# Neural-network predictions for known or invented materials (not simulated directly)

ML-DFT (r2SCAN) gives ScCo3B4Ir in P-4m2 an electron-phonon resistivity at 300 K of 46.0 μΩ-cm.
ML-DFT (r2SCAN) predicts that amorphous gallium tin oxide (Sn/(Ga+Sn) = 0.09) (remark: a learned potential made the glass) has a total dielectric constant (electronic + ionic) of 11.6.